Machine-learning estimates for possibly hypothetical materials (not simulated directly)

When LaMo2Nb6 [Immm] is calculated with ML-r2SCAN, the imaginary part of the dielectric constant at a wavelength of 633 nm is 27. When Ce2Bi3Si [P-6m2] is calculated with ML-r2SCAN, the imaginary part of the dielectric constant at a wavelength of 633 nm is 19. When PrCr2Al20 [Fd-3m] is calculated with ML-r2SCAN, the imaginary part of the dielectric constant at a wavelength of 633 nm is 29. We ran ML-r2SCAN on Sc4Ti8Cu12Si7 [P-6m2] and found that its imaginary part of the dielectric constant at a wavelength of 633 nm is 22. We ran ML-r2SCAN on Ba5Al5Sb [P-6m2] and found that its imaginary part of the dielectric constant at a wavelength of 633 nm is 18. We ran ML-r2SCAN on Co5In6 [Immm] and found that its imaginary part of the dielectric constant at a wavelength of 633 nm is 17. When Y2IrTi16 [Cmm2] is calculated with ML-r2SCAN, the imaginary part of the dielectric constant at a wavelength of 633 nm is 24. When TaSiIr2 [P4/mmm] is calculated with ML-r2SCAN, the imaginary part of the dielectric constant at a wavelength of 633 nm is 16. We ran ML-r2SCAN on FeNi9Al2 [P-3m1] and found that its imaginary part of the dielectric constant at a wavelength of 633 nm is 27. We ran ML-r2SCAN on ZrNi5Sn4 [P4/mmm] and found that its imaginary part of the dielectric constant at a wavelength of 633 nm is 16. We ran ML-r2SCAN on CaCoZnGa2 [P4/mmm] and found that its imaginary part of the dielectric constant at a wavelength of 633 nm is 19. When ScHfP [P-62m] is calculated with ML-r2SCAN, the imaginary part of the dielectric constant at a wavelength of 633 nm is 24. When ThNbGa3 [Pm-3m] is calculated with ML-r2SCAN, the imaginary part of the dielectric constant at a wavelength of 633 nm is 22. We ran ML-r2SCAN on Sr3Mg2Si4 [C2/m] and found that its imaginary part of the dielectric constant at a wavelength of 633 nm is 12. When LaNi2ZnTi [I-4m2] is calculated with ML-r2SCAN, the imaginary part of the dielectric constant at a wavelength of 633 nm is 23. When FeRh2Se4 [C2/m] is calculated with ML-r2SCAN, the imaginary part of the dielectric constant at a wavelength of 633 nm is 19. When Sr3Pd5Si [Imma] is calculated with ML-r2SCAN, the imaginary part of the dielectric constant at a wavelength of 633 nm is 13. We ran ML-r2SCAN+rVV10 on IrTe5 [C2/m] and found that its imaginary part of the dielectric constant at a wavelength of 633 nm is 24. When Sr4Zr6In4SiHg6 [Cmmm] is calculated with ML-r2SCAN, the imaginary part of the dielectric constant at a wavelength of 633 nm is 20. When PdCo8 [I4/mmm] is calculated with ML-r2SCAN, the imaginary part of the dielectric constant at a wavelength of 633 nm is 21. We ran ML-r2SCAN on Li2Sn5 [P321] and found that its imaginary part of the dielectric constant at a wavelength of 633 nm is 29. We ran ML-r2SCAN on CaNiGe [C2/m] and found that its imaginary part of the dielectric constant at a wavelength of 633 nm is 13. When BaHfTiSb7 [P2/m] is calculated with ML-r2SCAN, the imaginary part of the dielectric constant at a wavelength of 633 nm is 23. We ran ML-r2SCAN on Mg2ZnGa2Bi2 [Fmm2] and found that its imaginary part of the dielectric constant at a wavelength of 633 nm is 36. We ran ML-r2SCAN on La4Zn4GaNi2Ag4 [C2] and found that its imaginary part of the dielectric constant at a wavelength of 633 nm is 18. When CeAgCd2 [P-6m2] is calculated with ML-r2SCAN, the imaginary part of the dielectric constant at a wavelength of 633 nm is 16. When PtPdAu [P3m1] is calculated with ML-r2SCAN, the imaginary part of the dielectric constant at a wavelength of 633 nm is 18. When Mg2In3 [C2/m] is calculated with ML-r2SCAN, the imaginary part of the dielectric constant at a wavelength of 633 nm is 17. When BaNi4As3 [P4/mmm] is calculated with ML-r2SCAN, the imaginary part of the dielectric constant at a wavelength of 633 nm is 11. We ran ML-r2SCAN on BaZn9Ga3 [C2/m] and found that its imaginary part of the dielectric constant at a wavelength of 633 nm is 33. We ran ML-r2SCAN on Mg3RhCu2 [P-3m1] and found that its imaginary part of the dielectric constant at a wavelength of 633 nm is 12. When Sr3Y3ZnAg4Au [P-3m1] is calculated with ML-r2SCAN, the imaginary part of the dielectric constant at a wavelength of 633 nm is 7.